Surrogate-model predictions

crystal	method	remark	result
P-421c Pd4Se(001) on P63/mmc Ta2AlC(0001)	ML-predicted r2SCAN+rVV10	-	interface separation energy 5.2 J/m^2
AuSn(0001) deposited on RbLaS2(0001)	ML-predicted r2SCAN+rVV10	this method failed a lab check: work of separation	interface separation energy 0.9 J/m^2
YGe3(001) deposited on Ti8C5(0001)	ML-predicted r2SCAN+rVV10	-	interface separation energy 3.4 J/m^2
Sr2ZnN2(001) deposited on ZnO(10-10)	ML-predicted r2SCAN+rVV10	-	interface separation energy 1.3 J/m^2
Ag(001)/Nb2C(01−12)	ML-predicted r2SCAN+rVV10	this method has passed no lab check, and failed one on pairs that react	work of interfacial separation per unit area 2.3 J/m^2
tetragonal YSi2(001) deposited on hexagonal NbN(10-11)	ML-predicted r2SCAN+rVV10	-	interface separation energy 3.1 J/m^2
Cd(10-11) deposited on NbP(101)	ML-predicted r2SCAN+rVV10	-	interface separation energy 1.9 J/m^2
Ir(001)/N-terminated Ti3AlN(001)	ML-predicted r2SCAN+rVV10	this method has passed no lab check, and failed one on pairs that react	work of interfacial separation per unit area 5 J/m^2